Estimated by a model fitted to DFT

ML-estimated HSE gives the complex formed by In replacing Ga and Sr replacing Ga (InGa–SrGa) in zinc-blende gallium(III) arsenide a complex binding energy (neutral defects, positive if bound) of 0.02 eV.

ML-HSE gives the complex formed by Mo replacing Hf and a native O interstitial (Mo_Hf–O_i) in m-hafnium dioxide (remark: shallow levels aren't counted) a (2+/0) level relative to the valence band maximum of 1.73 eV.

ML-r²SCAN gives As migration by the interstitial mechanism in SiO2 [P3221] (α-quartz, charge +3) a migration barrier of 0.59 eV.

estimated HSE gives Ag on Si's site next to Sb on Si's site in diamond cubic Si [Fd-3m] a complex binding energy (EF at midgap, positive if bound) of 0.54 eV.

estimated HSE predicts that Cl on Si's site next to interstitial F in 3C-SiC [F-43m] (remark: shallow levels aren't counted) has a (2+/+) level relative to the valence band maximum of 1.33 eV.

estimated HSE predicts that Ti on Ga's site next to interstitial O in zinc-blende GaSb [F-43m] has a complex binding energy (Ti_Ga^{+} + O_i^{0} -> (Ti_Ga-O_i)^{+}, positive if bound) of 0.3 eV.

ML-predicted HSE gives the complex formed by Sc replacing Sn and F in an interstitial position (Sc_Sn–F_i) in rutile stannic oxide a complex binding energy (Sc_Sn^{0} + F_i^{+} -> (Sc_Sn-F_i)^{+}, positive if bound) of 1.04 eV.

ML-HSE predicts that Ge on Ga's site next to Y on Ga's site in wurtzite GaN [P63mc] has a complex binding energy (EF at the CBM, positive if bound) of 0.06 eV.